ML estimates for materials that may not exist (not simulated directly)

* amorphous 86.2TiO2·11.3SiO2·2.6Al2O3: ML-r²SCAN+rVV10 (remark: a learned potential made the glass) formation energy per atom -3.25 eV/atom
* amorphous Sr63P37 oxynitride with 15% N: ML-r²SCAN+rVV10 (remark: a learned potential made the glass) formation energy per atom -2.83 eV/atom
* amorphous 25Ta2O5·40HfO2·35ZrO2: ML-r²SCAN+rVV10 (remark: a learned potential made the glass) formation energy per atom -3.41 eV/atom
* amorphous Ni38Fe33Si24B5: ML-r2SCAN (remark: a learned potential made the glass) formation energy per atom -0.20 eV/atom
* amorphous 75SiO2·13.6Al2O3·11.4CaO: ML-r²SCAN+rVV10 (remark: a learned potential made the glass) formation energy per atom -3.07 eV/atom
* amorphous Al68Si18Sr14 oxide: ML-r²SCAN+rVV10 (remark: a learned potential made the glass) formation energy per atom -3.21 eV/atom
* amorphous W59Si41: ML-r2SCAN (remark: a learned potential made the glass) formation energy per atom 0.12 eV/atom
* amorphous Si28B6C66 (ρ = 1.552 g/cm³): ML-r²SCAN+rVV10 (remark: a learned potential made the glass) formation energy per atom 0.57 eV/atom
* amorphous 61.3In2O3·38.7HfO2: ML-r²SCAN+rVV10 (remark: a learned potential made the glass) formation energy per atom -2.30 eV/atom
* amorphous Cu16Si84: ML-r2SCAN (remark: a learned potential made the glass) formation energy per atom 0.27 eV/atom
* amorphous Si0.75Zr0.25O1.063N0.624: ML-r²SCAN+rVV10 (remark: a learned potential made the glass) formation energy per atom -2.33 eV/atom
* amorphous Ti84Nb16 oxide: ML-r²SCAN+rVV10 (remark: a learned potential made the glass) formation energy per atom -3.21 eV/atom